Neural-network predictions for real and hypothetical materials (not calculations):

With ML-r²SCAN and r²SCAN+rVV10, we obtain for GeAs2Se5 [P2] a static k value of 9.8. With ML-r²SCAN, we obtain for Mg2BeCdS4 [Cmcm] a static k value of 11.7. With ML-r²SCAN+rVV10 and HSE06, we obtain for CuSe2O5 [P21] a static k value of 7.2. With ML-r²SCANh, we obtain for LaCdPO [Pbcn] a static k value of 22.6. Calculations on FeAg4Cl3F3 [P-1] with ML-r²SCAN yield a static k value of 11.0. With ML-r²SCAN+rVV10, we obtain for Pb7Y2F20 [C2/m] a static k value of 27.5. With ML-r²SCAN, we obtain for MgHfSb2O8 [Cmmm] a static k value of 13.5. With ML-r²SCAN+U and HSE06, we obtain for Ba3InO4F [Cc] a static k value of 20.5. Calculations on Au2FeSiSe4 [I-42m] with ML-r²SCAN and PBEsol+U yield a static k value of 14.0. Calculations on Na2NiMnO4 [P21] with ML-r²SCAN+U, with HSE06's ε∞ yield a static k value of 10.1. Calculations on Ca2AgSbO6 [P21/c] with ML-r²SCAN yield a static k value of 15.1. With ML-r²SCAN+rVV10, we obtain for Sr2InTaO6 [Fm-3m] a static k value of 33.6. With ML-r²SCAN, we obtain for GdVO4 [C2/m] a static k value of 11.7. Calculations on SiP [C2/m] with ML-r²SCAN and r²SCAN+rVV10 yield a static k value of 9.5. Calculations on Pb2CeMnO6 [C2/m] with ML-r²SCAN+U and HSE06 yield a static k value of 56.3. Calculations on Rb3LiPu2S6 [C2/m] with ML-r²SCAN and r²SCAN+rVV10 yield a static k value of 13.4.